Machine-learning estimates, not calculations

formula; space group; case; method; result
diamond cubic Si; Fd-3m; interstitial Mn next to interstitial Ni; estimated HSE06; charge-conserving binding energy for Mn_i(0) + Ni_i(0) → Mn_i–Ni_i(0) 0.34 eV
4H-SiC; P63mc; Cl on C's site next to vanadium (V, which isn't a vacancy) on C's site; surrogate DFT-HSE06; E_b ((Cl(C)–vanadium(C))^•••• formed from Cl(C)^••• + vanadium(C)^•, > 0 is attractive) -0.78 eV